A fitted model's guesses.

ML-HSE gives In on Se's site in Rh2Ge3Se3 (space group R-3) (remark: further charges may be stable) an ε(0/1−) − E_v of 0.01 eV. ML-r²SCAN with HSE06 band edges predicts that an O self-interstitial in majindeite (Mg2Mo3O8) (remark: further charges may be stable) has an ε(0/1−) − E_v of 1.95 eV. ML-HSE predicts that Si on S's site in HgAl4Sb4S (space group P-31c) (remark: further charges may be stable) has an ε(0/1−) − E_v of 0.36 eV. ML-r²SCAN with HSE06 band edges gives a Se vacancy defect in Sr3LiLaB2Se8 (space group #62) (remark: further charges may be stable) an ε(0/1−) − E_v of 2.56 eV. ML-r²SCAN with HSE06 band edges gives Li replacing Be in BeSi2Ni3O8 (space group #88) (remark: further charges may be stable) an ε(0/1−) − E_v of 1.11 eV. ML-DD-RSH-CAM gives Li replacing Cd in hexagonal CsCdBr3 (remark: further charges may be stable) an ε(0/1−) − E_v of 1.52 eV. ML-r²SCAN with HSE06 band edges gives Sn replacing Zr in ZrOSe (space group #198) (remark: further charges may be stable) an ε(0/1−) − E_v of 2.13 eV. ML-r²SCAN with HSE06 band edges gives N replacing Se in HgGa4P4Se (space group #160) (remark: further charges may be stable) an ε(0/1−) − E_v of 0.05 eV. ML-HSE gives Fe on K's site in AuMg2KSe4 (space group Cm) (remark: further charges may be stable) an ε(0/1−) − E_v of 1.51 eV. ML-r²SCAN with HSE06 band edges gives P replacing vanadium in Cu2InVO2S2 (space group #5) (remark: further charges may be stable) an ε(0/1−) − E_v of 1.06 eV. ML-r²SCAN with HSE06 band edges gives Li replacing Be in BeTe (space group #186) (remark: further charges may be stable) an ε(0/1−) − E_v of 0.09 eV. ML-HSE predicts that a N vacancy defect in MgBeSi2N4 (space group #82) (remark: further charges may be stable) has an ε(0/1−) − E_v of 4.45 eV. ML-HSE gives vanadium replacing Ge in MgGeO3 (space group #148) (remark: further charges may be stable) an ε(0/1−) − E_v of 4.15 eV. ML-r²SCAN with HSE06 band edges predicts that Li replacing Cd in Cu2CdSiTeSe3 (space group #8) (remark: further charges may be stable) has an ε(0/1−) − E_v of 0.05 eV. ML-r²SCAN with HSE06 band edges predicts that Ga replacing Ge in Y3CuGeS7 (space group #173) (remark: further charges may be stable) has an ε(0/1−) − E_v of 0.30 eV. ML-DD-RSH-CAM gives N replacing Se in Ag2CdSiSe2S2 (space group #5) (remark: further charges may be stable) an ε(0/1−) − E_v of 0.69 eV. ML-HSE predicts that Li replacing Sr in SrCuTeF (space group #129) (remark: further charges may be stable) has an ε(0/1−) − E_v of 0.03 eV. ML-r²SCAN with HSE06 band edges gives Ta replacing Hf in HfOS (space group #198) (remark: further charges may be stable) an ε(0/1−) − E_v of 3.17 eV. ML-HSE gives C replacing Bi in BaBi2O6 (space group #162) (remark: further charges may be stable) an ε(0/1−) − E_v of 1.79 eV. ML-HSE predicts that C replacing Se in ordered BeTe0.5Se0.5 (space group #122) (remark: further charges may be stable) has an ε(0/1−) − E_v of 0.30 eV. ML-HSE gives Ga replacing Si in ZnSiP2 (space group #122) (remark: further charges may be stable) an ε(0/1−) − E_v of 0.04 eV. ML-r²SCAN+rVV10 with HSE06 band edges predicts that a Tc vacancy defect in TiTc3O8 (space group #187) (remark: further charges may be stable) has an ε(0/1−) − E_v of 0.70 eV. ML-DD-RSH-CAM predicts that Mg replacing Ga in GaN (space group #186) (remark: further charges may be stable) has an ε(0/1−) − E_v of 0.62 eV. ML-r²SCAN+rVV10 with HSE06 band edges gives Fr replacing Cd in ordered CdTe0.75S0.25 (space group #25) (remark: further charges may be stable) an ε(0/1−) − E_v of 0.35 eV.